Surrogate-model predictions

a film of cubic YPd3(100) on rock-salt LiF(100) was studied in ML-r²SCAN+rVV10 (remark: this method failed a lab check: work of separation), where its work of interfacial separation equals 0.8 J/m².

Within ML-r²SCAN+rVV10, a film of TaN(10-10) [P-62m] on rhombohedral Ga2O3(0001) (remark: this method failed a lab check: work of separation) is found to have a work of interfacial separation of 3 J/m².

a film of hexagonal NbSi2(10-10) on B2 YAg(100) was studied in ML-r²SCAN+rVV10, where its work of interfacial separation equals 3.4 J/m².

Within ML-r²SCAN+rVV10, a film of rhombohedral Ba2NF(10-14) on cubic AlAs(110) is found to have a work of interfacial separation of 0.9 J/m².

a film of tetragonal BiOBr(001) on rhombohedral CaCN2(01-12) was studied in ML-r²SCAN+rVV10, where its work of interfacial separation equals 0.3 J/m².

Within ML-r²SCAN+rVV10, Pm-3m BaNbO3(110) on P63/mcm Zr5Si3(10-10) is found to have a work of interfacial separation of 2.4 J/m².

Within ML-r²SCAN+rVV10, a film of cubic YP(100) on cubic PrN(100) (remark: this method failed a lab check: work of separation) is found to have a work of interfacial separation of 0.9 J/m².

a film of bcc Ta(100) on orthorhombic antiperovskite Ba3GeO(010) was studied in ML-r²SCAN+rVV10 (remark: this method failed a lab check: work of separation), where its work of interfacial separation equals 1.2 J/m².

Within ML-r²SCAN+rVV10, a film of cubic Cu3TaS4(100) on tetragonal AlGaAs2(001) [zincblende (100)] is found to have a work of interfacial separation of 1 J/m².

Within ML-r²SCAN+rVV10, a film of orthorhombic Si2CN4(100) on orthorhombic Sr3GeO(010) is found to have a work of interfacial separation of 1.7 J/m².

Within ML-r²SCAN+rVV10, a film of tetragonal FePd(001) on hexagonal Cd(0001) is found to have a work of interfacial separation of 2.3 J/m².

Within ML-r²SCAN+rVV10, a film of tetragonal Ti2N(210) on chalcopyrite AgGaTe2(103) (remark: this method failed a lab check: work of separation) is found to have a work of interfacial separation of 2.5 J/m².

a film of cubic GaP(110) on orthorhombic Ca3SiO(001) was studied in ML-r²SCAN+rVV10, where its work of interfacial separation equals 1.3 J/m².

a film of α-MoB(001) on hexagonal TaB2(10-12) was studied in ML-r²SCAN+rVV10, where its work of interfacial separation equals 4.5 J/m².

Within ML-r²SCAN+rVV10, a film of hexagonal HfB2(11-20) on tetragonal Ca2ZnN2(001) (remark: this method failed a lab check: work of separation) is found to have a work of interfacial separation of 2.4 J/m².

a film of delafossite PtCoO2(11-20) on cubic YP(100) was studied in ML-r²SCAN+rVV10, where its work of interfacial separation equals 1.8 J/m².